Machine-learning estimates for known or invented materials.

ML-r2SCAN+rVV10 gives V3Sb (110) deposited on YB6 (111) a contact potential of -0.47 eV.
ML-r2SCAN+rVV10 gives NdPt2 (110) deposited on TiAl3 (001) a contact potential of -0.39 eV.
ML-r2SCAN+rVV10 gives MoGe2 (100) deposited on Ti3Al (0001) a contact potential of 0.50 eV.
ML-r2SCAN+rVV10 gives I4/mmm In(101) on P63/mmc Ni(10-11), fit 3 a contact potential of -0.91 eV.
ML-r2SCAN+rVV10 predicts that LuIr2 (110) deposited on TiB2 (10-11) has a contact potential of 0.18 eV.
ML-r2SCAN+rVV10 gives CoB (210) deposited on Ti5Ge3 (0001) [P6_3/mcm] a contact potential of 2.15 eV.
ML-r2SCAN+rVV10 predicts that Al (100) deposited on FeNi3 (111) has a contact potential of -0.76 eV.
ML-r2SCAN+rVV10 predicts that VRh3 (100) deposited on Cu (111), fit 3 has a contact potential of 0.01 eV.